A Be atom occupying a B lattice site (Be(B)) in monoclinic CaLaB3Se7 (space group P21, no. 4) (in the growth limit that most favours this defect) was studied in ML-r²SCAN with HSE06 band edges (remark: further charges may be stable), where its formation energy with Fermi level in mid gap equals 0.06 eV.
Within ML-r²SCAN, monoclinic Gd2Zn2O5 (space group C2/m, no. 12) (temperature: 300) is found to have a mean lattice thermal conductivity with one isotope of each element at 300 K by the Boltzmann equation in r2SCAN of 3.7 W/(m K).
TiC (100) on a Ba2TiO4 (10-1) substrate was studied in ML-r²SCAN+rVV10 (remark: this method failed a lab check), where its work of separation equals 0.91 J/m².
Within ML-r²SCAN, cubic YFe4P12 (space group Im-3, no. 204) is found to have a plasma frequency of 1.50 eV.
Within ML-r²SCAN+rVV10, monoclinic LaAlIn2Te6 (space group Cm, no. 8) is found to have a bulk modulus of 25.0 GPa.
Within ML-r²SCAN with HSE06's shift, Ga2O3/In2O3-doped GeO2 glass (12.4 mol% Ga2O3 and 11.8 mol% In2O3) (remark: a learned potential made the glass; this method failed a lab check) is found to have a predicted Tauc gap of 3.49 eV.
Within ML-r²SCAN+rVV10, a Rh (111)/SrF2 (110) stack (remark: this method failed a lab check) is found to have a work of separation of 0.56 J/m².
hexagonal Sr14AgAs49Cl8(10-10) surface (space group P63mc, no. 186) was studied in ML-r²SCAN, where its ionization energy equals 4.41 eV.
LaTh2NbO8 (space group I-42m) was studied in ML-r²SCAN, where its hole mass equals 2.26 m_e.
Within ML-r²SCAN+rVV10, Se73S22Ge5 glass (remark: a learned potential made the glass) is found to have a density of 3.73 g/cm³.
Within ML-r²SCAN, crystalline NbRu on amorphous SiO2 (remark: a learned potential made the glass) is found to have a unrelaxed work of separation of 2.13 J/m².
Within ML-r²SCAN+U, with HSE06's ε∞, CoAl2BO6 (space group Pnma) is found to have a static dielectric constant of 8.8.